Surrogate-model predictions

fcc Ir, V(Ir)-mediated Sr(Ir) diffusion by ML-predicted r2SCAN => migration barrier 2.65 eV
In2O3 in Ia-3, Mo migration by the interstitial mechanism, bixbyite, charge +4 by ML-estimated r2SCAN => migration barrier 1.53 eV
m-ZrO2, tin-vacancy pair (SnZr–VO) by ML-HSE06 (remark: shallow levels aren't counted) => (0/2-) thermodynamic transition level above the valence band edge 4.61 eV
cubic diamond (C), bismuth-iron pair (Bi(C)–Fe(i)) by ML-predicted HSE06 => association energy for Bi(C)^{•} + Fe(i)^{•} -> (Bi(C)–Fe(i))^{••} (energy released on pairing) -0.62 eV
beta-Si3N4, manganese-yttrium pair (MnSi–YSi) by surrogate HSE06 => association energy for Mn(Si)′′ + Y(Si)′ -> (Mn(Si)–Y(Si))′′′ (energy released on pairing) -1.06 eV
4H-SiC, sulfur-potassium pair (S(C)–K(i)) by ML-estimated HSE06 => association energy for p-type limit, E_F = E_v (energy released on pairing) -0.93 eV
HfO2 in Pca21, Au migration by the interstitial mechanism, polar orthorhombic, charge +1 by ML-predicted HSE06 => migration barrier 1.22 eV
quartz (SiO2) in P3221, scandium-copper pair (Sc(Si)–Cu(i)) by ML-HSE06 => association energy for neutral pair from neutral constituents (energy released on pairing) 6.63 eV
cubic BN, fluorine-yttrium pair (FN–YB) by ML-predicted HSE06 => association energy for n-type limit, E_F = E_c (energy released on pairing) 3.19 eV
bixbyite Sc2O3, Sb(i) diffusion, +3 charge state by ML-estimated HSE06 => migration barrier 1.84 eV
zircon-type HfSiO4, tellurium-hydrogen pair (Te(O)–H(i)) by ML-HSE06 (remark: shallow levels aren't counted) => (+/-) thermodynamic transition level above the valence band edge 4.71 eV
diamond cubic Si in Fd-3m, calcium-manganese pair (Ca(Si)–Mn(i)) by ML-predicted HSE06 (remark: shallow levels aren't counted) => (+/0) thermodynamic transition level above the valence band edge 0.48 eV
sinoite (Si2N2O), oxygen-nitrogen pair (O(N)–N(i)) by ML-estimated HSE06 (remark: shallow levels aren't counted) => (0/-) thermodynamic transition level above the valence band edge 3.75 eV
β-Ga2O3 in C2/m, magnesium-rhenium pair (MgGa–ReGa) by surrogate HSE06 (remark: shallow levels aren't counted) => (0/-) thermodynamic transition level above the valence band edge 4.02 eV
alpha-Al2O3, manganese-zirconium pair (MnAl–ZrAl) by ML-predicted HSE06 (remark: shallow levels aren't counted) => (2-/3-) thermodynamic transition level above the valence band edge 8 eV
ZB GaAs, carbon-nickel pair (C(As)–Ni(i)) by ML-estimated HSE06 (remark: shallow levels aren't counted) => (0/-) thermodynamic transition level above the valence band edge 0.53 eV
hexagonal La2O3, vacancy-sodium pair (V(La)–Na(i)) by ML-HSE06 (remark: shallow levels aren't counted) => (0/2-) thermodynamic transition level above the valence band edge 1.42 eV
cubic Y2O3 in Ia-3, Ag on Y's site next to interstitial C by ML-predicted HSE06 => association energy for Ag(Y)′′ + C(i)′′ -> (Ag(Y)–C(i))′′′′ (energy released on pairing) -0.83 eV
diamond-cubic Ge, arsenic-lithium pair (As(Ge)–Li(i)) by ML-predicted HSE06 => association energy for neutral pair from neutral constituents (energy released on pairing) 0.05 eV
rhombohedral LaAlO3, iron-nickel pair (Fe(i)–Ni(i)) by ML-predicted HSE06 => association energy for E_F = E_v + E_g/2 (energy released on pairing) 0.25 eV
α-GaN, boron substitutional on gallium complexed with vanadium in an interstitial position by estimated HSE06 => association energy for B(Ga)^{×} + vanadium(i)^{×} -> (B(Ga)–vanadium(i))^{×} (energy released on pairing) 1.29 eV
anatase TiO2, phosphorus-vacancy pair (PO–VTi) by ML-estimated HSE06 (remark: shallow levels aren't counted) => (5+/3+) thermodynamic transition level above the valence band edge 1.64 eV
zinc-blende SiGe in F-43m, Sb on Ge's site next to interstitial Ge, an ordered alloy by surrogate HSE06 => association energy for E_F = E_v + E_g/2 (energy released on pairing) 0.09 eV
Au in Fm-3m, Ge migration by the vacancy mechanism, fcc, on Au's site, paired with a vacancy of Au by ML-estimated r2SCAN => migration barrier 0.29 eV
zinc-blende InP in F-43m, boron-beryllium pair (BIn–BeIn) by surrogate HSE06 => association energy for B(In)^{×} + Be(In)′ -> (B(In)–Be(In))′ (energy released on pairing) -0.16 eV
zinc-blende GaP, Co(i) diffusion, +1 charge state by ML-predicted r2SCAN => migration barrier 0.67 eV
wurtzite AlN in P63mc, cadmium-gallium pair (CdAl–GaAl) by surrogate HSE06 (remark: shallow levels aren't counted) => (0/-) thermodynamic transition level above the valence band edge 0.96 eV
ordered Hf0.5Zr0.5O2 in Pc, boron-boron pair (BZr–BZr), an ordered alloy by ML-HSE06 => association energy for neutral pair from neutral constituents (energy released on pairing) 1.33 eV
2H-MoS2 in P63/mmc, Ag on Mo's site next to As on S's site by estimated HSE06 (remark: shallow levels aren't counted) => (+/0) thermodynamic transition level below the conduction band edge 1.32 eV
zinc-blende ZnTe, P(i) diffusion, +1 charge state by estimated HSE06 => migration barrier 0.63 eV
cubic CeO2, magnesium-vacancy pair (MgCe–VCe) by surrogate HSE06 => association energy for Mg(Ce)′ + V(Ce)^{×} -> (Mg(Ce)–V(Ce))′ (energy released on pairing) 1.2 eV
α-BeO, beryllium-titanium pair (BeO–TiBe) by ML-predicted HSE06 (remark: shallow levels aren't counted) => (4+/2+) thermodynamic transition level below the conduction band edge 7.6 eV